A fitted model's guesses for known or invented materials (not first-principles results).

When the (211) surface of BaAl2S4 in Fddd is calculated with ML-r²SCAN+rVV10, the surface energy per unit area is 0.6 J/m2.